# Predictions of a model fitted to DFT for possibly hypothetical materials

## Pb5Nb3O12F (P63/m), at 300 K
ML-r²SCAN results
κ_lat without phonon-isotope scattering: 0.69 W m-1 K-1